Estimates, from a fitted model

Columns: ML-estimated room-temperature thermal conductivity [W/(m K)]; ML-estimated average atomic volume [Å³]; ML-estimated characteristic Debye temperature [K]; ML-estimated bulk modulus [GPa]
Hg₂BaS₂ | 0.67 27.2 159 35
Ce2N2O | 5.1 15.05 391 140
Bi₂CaS₄ | 0.91 25.2 216 38
AlRb₂SeBr₉ | 0.378 34.5 119 10
SnMg₃O | 2.84 16.85 442 77
AuCo₃ | 56 12.66 319 170
Bi2S2Se | 1.02 26.5 191 43
B₄Si₃O₁₂ | 7.9 11.47 629 65
Li5AlS4 | 4.19 16.85 460 43
Ag₉KTe₅ | 0.211 24.9 138 44